a-InSbTeSe (atomic ratio In:Sb:Te:Se = 36:19:38:7) by ML-r2SCAN+rVV10 (remark: a learned potential made the glass) => Young's modulus (Y) 30 GPa
Ni9Si amorphous alloy by ML-DFT (r2SCAN) (remark: a learned potential made the glass; the modulus is about 15% above a fully relaxed glass's) => Young's modulus (Y) 128 GPa
a-TiCH (atomic ratio Ti:C:H = 14:62:24, ρ = 2.297 g/cm³) by ML-r2SCAN+rVV10 (remark: a learned potential made the glass) => Young's modulus (Y) 224 GPa
a-Ga31.1Ti4.8Zn4O60.2 by ML-r2SCAN+rVV10 (remark: a learned potential made the glass) => Young's modulus (Y) 111 GPa
amorphous W39Te35Si18B8 oxide by ML-r2SCAN+rVV10 (remark: a learned potential made the glass) => Young's modulus (Y) 44 GPa
a-Hf16.3B12.5Ba13O46N12.2 by ML-r2SCAN+rVV10 (remark: a learned potential made the glass) => Young's modulus (Y) 67 GPa
a-Bi36.1Hf5.4O45.6N12.9 by ML-r2SCAN+rVV10 (remark: a learned potential made the glass) => Young's modulus (Y) 52 GPa
a-Al23.3B13.2Sc7.5O35.8N20.1 by ML-r2SCAN+rVV10 (remark: a learned potential made the glass) => Young's modulus (Y) 141 GPa
amorphous Ge35As6S35Te24 by ML-r2SCAN+rVV10 (remark: a learned potential made the glass) => Young's modulus (Y) 23 GPa
a-Zn27.4Mg13In7.7O51.9 by ML-r2SCAN+rVV10 (remark: a learned potential made the glass) => Young's modulus (Y) 101 GPa
a-InGeAsSe (atomic ratio In:Ge:As:Se = 9:9:4:78) by ML-r2SCAN+rVV10 (remark: a learned potential made the glass) => Young's modulus (Y) 16 GPa
a-La29.6Hf9.7Zr1.2O45.8N13.7 by ML-r2SCAN+rVV10 (remark: a learned potential made the glass) => Young's modulus (Y) 86 GPa